All values below are estimates from a machine-learned model of what the named method would give, not calculations or measurements. Some random noise has been added.

The entry for As substituting for Si at the junction of Hf4CuSi4 and Si(001) (remark: an idealized interface) records the ML-r2SCAN interfacial dopant segregation energy as about -1.0 eV.
What does ML-r2SCAN give for the segregation energy (minimum dopant energy over interface sites minus its energy within the semiconductor) of B occupying one Si site at the NbNi3/SiGe(001) interface (remark: an idealized interface)? about -0.7 eV.
Question: For one Co atom in an interstitial position at the boundary between Ge(001) and a film of CaGe (remark: an idealized interface), what is the segregation energy (negative when the best interface site is more stable than a site inside the semiconductor) in ML-r2SCAN? Answer: about -1.02 eV.
For In substituting for Si where Yb (fcc) meets Si(111) (remark: an idealized interface), the dopant segregation energy (best interface site relative to the semiconductor interior, negative if the interface is preferred) expected from ML-r2SCAN is about -1.03 eV.
Applied to the VPt2/Si(110) interface with one Ga atom in place of a host Si atom (remark: an idealized interface), ML-r2SCAN gives the best-site segregation energy as -1.4 eV.
For an extra vanadium atom between lattice sites at the SiGe(001) face beneath a layer of Ru (remark: an idealized interface), ML-r2SCAN gives the dopant segregation energy as about -2.46 eV.
For a system consisting of an interface between Pb and Si(110) containing the In_Si substitutional defect (remark: an idealized interface), the ML-r2SCAN segregation energy (best interface site versus semiconductor bulk, negative values favour pile-up) is -1.5 eV.
For an interface between amorphous HfSiO4 and Si(001) containing the C_i defect (remark: an idealized interface; a learned potential made the glass), ML-r2SCAN gives the interfacial segregation energy as -1.3 eV.
Based on ML-r2SCAN, the dopant segregation energy (positive if the dopant prefers the semiconductor interior to every interface site) for a single Mo interstitial at the junction of amorphous Lu0.8Ti0.2O1.6 and Si(001) (remark: an idealized interface; a learned potential made the glass) is estimated at about 0.02 eV.
The ML-r2SCAN result for the best-site segregation energy of one Zn atom in an interstitial position located at the SiGe(001)/ZrSi2 boundary (remark: an idealized interface) is -1.89 eV.
If ML-r2SCAN is used for the Li interstitial at the interface of ScNi2Ga on Si(110) (remark: an idealized interface), the resulting dopant segregation energy (positive if the dopant prefers the semiconductor interior to every interface site) is -0.71 eV.
We report the ML-r2SCAN energy of segregation (dopant at the optimal interface site minus dopant in the semiconductor) for a single Bi atom replacing Si at the junction of V and SiGe(001) (remark: an idealized interface) as -1.4 eV.
Based on ML-r2SCAN, the minimum segregation energy (interface minus semiconductor interior, at the most favourable site) for the Ir2Si/Si(111) heterointerface hosting Bi at a site normally held by Si (remark: an idealized interface) is estimated at -1.1 eV.
The ML-r2SCAN number for the segregation energy (best interface site versus semiconductor bulk, negative values favour pile-up) of Ga substituting for Si located at the Si(001)/NiZn (relaxed from COD 1538139) boundary (remark: an idealized interface) is -1.08 eV.
ML-r2SCAN interfacial segregation energy for substitutional Al on the Ge site at the boundary between Ge(111) and a film of CuSe2 (remark: an idealized interface): -0.63 eV.
